Estimates for ideal, clean interfaces

Formula & Functional & Remark & Result \\
\hline
Fm-3m Ag(110) on I4/mmm Ca4Sb2O(001) & estimated r2SCAN+rVV10 & this method failed a lab check: work of separation & separation work 1.05 J/m2 \\
orthorhombic DyCl$_3$(001) on top of orthorhombic SrSnO$_3$(010) & estimated r2SCAN+rVV10 & - & separation work 0.36 J/m2 \\
Ba(110) on SnO2(101) (rutile structure) & estimated r2SCAN+rVV10 & this method failed a lab check: a work of adhesion's change between two substrates & ideal work of separation (W$_{sep}$) 3.55 J/m2 \\
cubic Y$_2$C$_3$(100) on top of cubic TbAs(100) & estimated r2SCAN+rVV10 & - & separation work 1.55 J/m2 \\
cubic Pd(100) on top of cubic ScRh$_3$(111) & estimated r2SCAN+rVV10 & - & separation work 3.96 J/m2 \\
TiAl(101)/CoSi(110) & estimated r2SCAN+rVV10 & this method has passed no lab check, and failed one on pairs that react & ideal work of separation (W$_{sep}$) 3.23 J/m2 \\
cubic YSe(100) on top of cubic RuAl(110) & estimated r2SCAN+rVV10 & - & separation work 2.23 J/m2 \\
hexagonal Ti$_3$AlC$_2$(0001) on top of orthorhombic Cu$_3$Al(100) & estimated r2SCAN+rVV10 & - & separation work 4.11 J/m2 \\